Estimates for ideal, clean interfaces

estimated r²SCAN+rVV10 run on rhombohedral InF₃ (011̄2) grown on orthorhombic Au₂O₃ (010) finished: work of separation = 1.08 J/m²
estimated r²SCAN+rVV10 run on rhombohedral Pd₂₀Te₇ (112̄0) grown on monoclinic TiO (001) finished: work of separation = 2.43 J/m²